Estimates for ideal, clean interfaces

When R-3c Zr3O(0001) on F-43m BAs(100) is calculated with ML-predicted r2SCAN+rVV10 (remark: this method failed a lab check: work of separation), the work of separation is 3.8 J/m². When a film of Fe<sub>3</sub>Al(100) [Fm-3m] on SrNbO<sub>3</sub>(010) [Pnma] is calculated with ML-predicted r2SCAN+rVV10, the work of separation is 3.7 J/m². We ran ML-predicted r2SCAN+rVV10 on Pnnm Ti2Se(010) on P2/c YTaO4(010) (remark: this method failed a lab check: work of separation) and found that its work of separation is 1.7 J/m². When a film of AgMg(110) on RuB<sub>2</sub>(210) (ruthenium diboride type) is calculated with ML-predicted r2SCAN+rVV10 (remark: this method has passed no lab check, and failed one on pairs that react), the work of separation is 2.6 J/m². When a film of Au(100) [Fm-3m] on IrGe<sub>4</sub>(10-11) [P3<sub>1</sub>21] is calculated with ML-predicted r2SCAN+rVV10, the work of separation is 1.9 J/m². We ran ML-predicted r2SCAN+rVV10 on a film of FePt(100) [P4/mmm] on TiSi(001) [Pnma] and found that its work of separation is 3.6 J/m². We ran ML-predicted r2SCAN+rVV10 on a film of ZnS(110) [F-43m] on KNdS<sub>2</sub>(10-11) [R-3m] and found that its work of separation is 0.3 J/m². We ran ML-predicted r2SCAN+rVV10 on Pd(001) on HfO2(001) (baddeleyite structure) (remark: this method failed a lab check: a work of adhesion's change between two substrates) and found that its work of separation is 1.5 J/m².